Estimates from a network trained on simulations for possibly hypothetical materials

[ML-hybrid DFT (HSE06)] C₁₇H₁₇NO₃ (1 0 -2) surface (P2₁/m, #11), from the bulk band edges: E_vac − E_VBM = 5.7 eV
[ML-hybrid DFT (HSE06)] V₂O₃F₃ (0 1 0) surface (Cm, #8), from the bulk band edges: E_vac − E_VBM = 8.6 eV
[ML-hybrid DFT (HSE06)] ZnSnSiO₅ (-1 1 1) surface (P1, #1), from the bulk band edges: E_vac − E_VBM = 8.8 eV
[ML-DFT (r2SCAN)] C₆H₆BrNO (0 1 0) surface (P2₁/c, #14), from the bulk band edges: E_vac − E_VBM = 5.6 eV
[ML-r²SCAN+rVV10] Na₂RuF₆ (0 0 1) surface (C2/m, #12), from the bulk band edges: E_vac − E_VBM = 6.0 eV
[ML-hybrid DFT (HSE06)] ZnCo₄S₅ (1 0 0) surface (I-4m2, #119), from the bulk band edges: E_vac − E_VBM = 6.6 eV
[ML-r²SCAN+rVV10] MgZn₂Te₃ (0 0 1) surface (Cmc2₁, #36), from the bulk band edges: E_vac − E_VBM = 5.7 eV
[ML-hybrid DFT (HSE06)] BaPO₃Cl (1 0 1) surface (Pnma, #62), from the bulk band edges: E_vac − E_VBM = 8.0 eV
[ML-DFT (r2SCAN)] Pb₂Ti₄O₉F₂ (1 1 0) surface (C2/m, #12), from the bulk band edges: E_vac − E_VBM = 6.5 eV
[ML-hybrid DFT (HSE06)] lanthanum(III) selenide (La₂Se₃) (Fddd, #70), (0 0 1) surface plane, from the bulk band edges: E_vac − E_VBM = 5.6 eV
[ML-hybrid DFT (HSE06)] Hg₂OCl (0 1 0) surface (P2/c, #13), from the bulk band edges: E_vac − E_VBM = 6.8 eV
[ML-r²SCAN+rVV10] Sr₂Ca₂P₃ (1 0 -1) surface (C2/m, #12), from the bulk band edges: E_vac − E_VBM = 3.2 eV
[ML-DFT (r2SCAN)] SrTiWO₆ (10-11) surface (P6₃/m, #176), from the bulk band edges: E_vac − E_VBM = 7.6 eV
[ML-DFT (r2SCAN)] SrMg₂TeO₆ (0 0 1) surface (C2/m, #12), from the bulk band edges: E_vac − E_VBM = 3.9 eV
[ML-hybrid DFT (HSE06)] Cd(HF₂)₂ (0 0 1) surface (Fddd, #70), from the bulk band edges: E_vac − E_VBM = 10.9 eV
[ML-hybrid DFT (HSE06)] Tm6Zr2Be3Ru4O22 (P-1), (2-21) surface, from the bulk band edges (remark: 4f levels left out): E_vac − E_VBM = 5.3 eV